Estimates, from a fitted model

# ML-estimated elastic stiffness constant C12 [GPa]; ML-estimated volume per atom [Å³ per atom]
V$_{0.6}$Mo$_{0.4}$ 154, 14.40
Cs$_4$MnBr$_6$ 8.8, 39.9
CrCoTe 56, 16.75
Mg$_{0.96}$Mn$_{0.04}$O$_2$H$_2$ 43.9, 8.18
RbNaSO$_4$ 25.9, 14.95
Na$_{10}$SrTa$_2$CO$_{13}$ 38.6, 12.93
CrAlAg$_2$ 87, 16.19
Os$_{0.99}$Si$_{0.01}$ 239, 13.98
CeRuAl 60, 19.84
In$_4$O$_3$ 41.4, 17.72
LuNi2Ge2C 112, 13.78
Rb6Ga5P7 18.5, 27.8
SrCu$_{2.2}$B$_{1.98}$Se$_{0.02}$ (I4/mmm, #139) 44.0, 14.88
CsNaSeO4 18.9, 18.15
K$_2$PdBr$_{2.6}$Cl$_{1.4}$ 5.4, 31.9
Ag$_3$P 65, 17.45